1. Si₀.₆Tb₀.₄Se₁.₈/gallium nitride: ML-r2SCAN with hybrid band edges (remark: a learned potential made the glass; this method failed a lab check; 4f levels left out) electron barrier height 1.61 eV
2. P₀.₅Sc₀.₅O₁.₇₁N₀.₁₉/Ga₂AsP: ML-r2SCAN with hybrid band edges (remark: a learned potential made the glass; this method failed a lab check) electron barrier height 2.61 eV
3. amorphous Al0.8Mg0.2O1.4 on 4H-SiC: ML-r2SCAN with hybrid band edges (remark: a learned potential made the glass; this method failed a lab check) electron barrier height 0.84 eV
4. amorphous Sc0.9Mg0.1O1.45 on SiGe: ML-r2SCAN with hybrid band edges (remark: a learned potential made the glass; this method failed a lab check) electron barrier height 2.09 eV
5. amorphous Tm0.7La0.3O1.29N0.14 on InGaAs2: ML-r2SCAN with hybrid band edges (remark: a learned potential made the glass; this method failed a lab check; 4f levels left out) electron barrier height 2.50 eV
6. Sc₀.₅Zr₀.₅O₁.₅N₀.₁₇/InGaAs₂: ML-r2SCAN with hybrid band edges (remark: a learned potential made the glass; this method failed a lab check) electron barrier height 2.33 eV
7. amorphous Ca2Ta2O7 on monolayer MoSe2: ML-r2SCAN with hybrid band edges (remark: a learned potential made the glass; this method failed a lab check) electron barrier height 2.25 eV
8. Ga₀.₇Zr₀.₃O₁.₆₅/gallium nitride: ML-r2SCAN with hybrid band edges (remark: a learned potential made the glass; this method failed a lab check) electron barrier height 0.91 eV
9. Al₀.₅Zr₀.₅O₁.₀₇N₀.₄₆/tungsten disulfide monolayer: ML-r2SCAN with hybrid band edges (remark: a learned potential made the glass; this method failed a lab check) electron barrier height 1.33 eV
10. amorphous Y0.9La0.1O1.5 on 4H-SiC: ML-r2SCAN with hybrid band edges (remark: a learned potential made the glass; this method failed a lab check) electron barrier height -0.14 eV
11. Hf₀.₆Sc₀.₄O₁.₅₄N₀.₁₇/silicon: ML-r2SCAN with hybrid band edges (remark: a learned potential made the glass; this method failed a lab check) electron barrier height 1.35 eV
12. amorphous MgTiN2 on GaN: ML-r2SCAN with hybrid band edges (remark: a learned potential made the glass; this method failed a lab check) electron barrier height 0.12 eV
13. Y₀.₇B₀.₃O₁.₅/gallium nitride: ML-r2SCAN with hybrid band edges (remark: a learned potential made the glass; this method failed a lab check) electron barrier height 2.13 eV
14. Sc₀.₈Nd₀.₂O₁.₅/indium arsenide: ML-r2SCAN with hybrid band edges (remark: a learned potential made the glass; this method failed a lab check; 4f levels left out) electron barrier height 3.34 eV
15. Al₀.₆La₀.₄O₁.₅/molybdenum disulfide monolayer: ML-r2SCAN with hybrid band edges (remark: a learned potential made the glass; this method failed a lab check) electron barrier height 3.25 eV
16. Sc₀.₆P₀.₄O₁.₉/tungsten disulfide monolayer: ML-r2SCAN with hybrid band edges (remark: a learned potential made the glass; this method failed a lab check) electron barrier height 2.33 eV